Machine-learning estimates for materials that may not exist (not simulated directly):

[ML-r²SCAN] orthorhombic LaSn4Ga (Cmmm): elastic constant C66 = 27.4 GPa
[ML-r2SCAN+rVV10] C14H14CdBr4O4 (Iba2): energy separation to the next conduction band = 0.01 eV
[ML-r2SCAN+rVV10] Se7H9I4Hg2NO (P-1), (010) surface: tensile surface stress τ averaged over in-plane directions = 0.05 N/m
[ML-r²SCAN] Mn2CrVSe6 (R3): largest local moment = 4.0 μB